Estimated by a model fitted to DFT

Within ML-estimated HSE06, C on O's site next to Fe on Hf's site in monoclinic HfO2 [P21/c] (remark: shallow levels aren't counted) is found to have an E_c − ε(0/−1) of 1.96 eV. The vanadium interstitial paired with a magnesium-on-gallium substitution in wurtzite gallium(III) nitride was studied in ML-estimated HSE06 (remark: shallow levels aren't counted), where its ε(+2/+1) − E_v equals 1.81 eV. Diffusion of interstitial titanium in Y2O3 (yttria) [Ia-3, No. 206] (bixbyite, 3+ charge state) was studied in estimated r2SCAN, where its migration barrier equals 1.8 eV. Within ML-predicted HSE06, the vanadium interstitial paired with a molybdenum-on-zinc substitution in zincblende zinc sulphide [F-43m, No. 216] (remark: shallow levels aren't counted) is found to have an ε(+4/+3) − E_v of 0.12 eV. Within estimated HSE06, C on As's site next to Ga on As's site in zinc-blende GaAs [F-43m] (remark: shallow levels aren't counted) is found to have an ε(−2/−3) − E_v of 1.07 eV. Within ML-estimated HSE06, an oxygen monovacancy paired with a carbon-on-oxygen substitution in cubic scandia (remark: shallow levels aren't counted) is found to have an ε(0/−1) − E_v of 4.15 eV. Within ML-estimated HSE06, a nitrogen-on-oxygen substitution paired with an aluminum-on-silicon substitution in α-quartz silicon dioxide [P3_221, No. 154] is found to have a pairing energy (positive means attraction) for Al_Si (q = -1) + N_O (q = -1) ⇌ (Al_Si-N_O) (q = -2) of -1.78 eV. Within ML-HSE06, the sodium interstitial paired with a zirconium monovacancy in monoclinic zirconium dioxide [P2_1/c, No. 14] (remark: shallow levels aren't counted) is found to have an ε(+1/−1) − E_v of 1.57 eV.